Learned estimates of DFT results for materials that may not exist:

We ran ML-r2SCAN+U on MgNiW2O8 [P1] (at 300 K) and found that its lattice thermal conductivity κ_pure of isotopically pure material is 5 W m⁻¹ K⁻¹.
We ran ML-r²SCAN on Al4Hf5WN12 [Immm] and found that its predicted electronic band gap is 0.0 eV.
We ran ML-RPBE on a Sc2WN4(10-1) slab [C2] and found that its N adsorption energy (RPBE) is 1.1 eV.
We ran ML-r2SCAN with HSE06 band edges on Ni on Sc's site in ScTaO4 [Pnc2] (remark: further charges may be stable) and found that its transition level ε(+1/0) measured from the VBM is 1.4 eV.
When a La3Ti3Ge4C4(110) slab [Pm-3n] is calculated with ML-RPBE, the H adsorption energy (RPBE) is -0.6 eV.
We ran ML-r2SCAN with hybrid band edges, after melting in r2SCAN on amorphous Tm0.7Sr0.3O1.35 on GaAs (remark: this method failed a lab check; 4f levels left out) and found that its ΔEc (barrier for electrons) is 1.7 eV.
We ran ML-r2SCAN+rVV10 on double-layer V2S6I (remark: this method failed a lab check) and found that its interlayer separation energy is 0.28 J/m^2.
We ran ML-r2SCAN+rVV10 with HSE06 band edges on the t-ZrO2(101)/orthorhombic OsP2(010) interface and found that its valence band offset (ZrO2 relative to OsP2) is -2.9 eV.
When Ge39Te31Se30 glass (at.%) is calculated with ML-r2SCAN+rVV10 (remark: a learned potential made the glass), the formation energy is 0.0 eV per atom.
When a film of rhombohedral Pd20Te7(10-11) on hexagonal SrAgP(0001) is calculated with ML-r2SCAN+rVV10 (remark: this method failed a lab check), the work of interfacial separation is 1.9 J/m^2.
We ran ML-r²SCAN on amorphous SiO2/HfO2 with a mixed-oxide dipole layer (75% Mo, 25% Ta) (remark: a learned potential made the glass; this method failed a lab check; the HfO2 is largely crystalline) and found that its shift in threshold voltage is -0.27 V.
When VH2 on Ge(110) is calculated with ML-r²SCAN, the interface energy per unit area is 1.2 J/m^2.